# Learned estimates of DFT results for known or invented materials

[ML-r²SCAN+U] LaHP2O7·3H2O (No. 41): hole effective mass = 7.3 m₀
[ML-r²SCAN with HSE06 band edges] K3BiH8C5O7 (No. 15), vacant K site, at the defect's most favorable μ limit (remark: further charges may be stable): defect formation enthalpy with the Fermi energy at midgap = 0.66 eV
[ML-DD-RSH-CAM] Ga2Ag2SeS3 (No. 5), N at the S position (remark: further charges may be stable): trap level Et − Ev (0/-) = 0.78 eV
[ML-r²SCAN, quasi-harmonic to first order] Nb8Ta4Zr3Hf3 (No. 12): direction-averaged linear expansion coefficient αL(300 K) computed with the r2SCAN functional = 7.3 ppm/K
[ML-r²SCAN+rVV10] CrBa2S4 (No. 139), (110)-oriented surface: vacuum work function = 4.90 eV
[ML-r²SCAN+D3] glassy Si13Ga9Se78 (remark: a learned potential made the glass): estimated band gap excluding tail states = 1.60 eV
[ML-HSE] AlZnPS (No. 160), (11-20)-oriented surface, from the bulk band edges: ionization potential (IP) = 6.31 eV
[ML-r²SCAN] MoBiGaSr2Se8 (No. 198): optical permittivity ε_opt = 8.6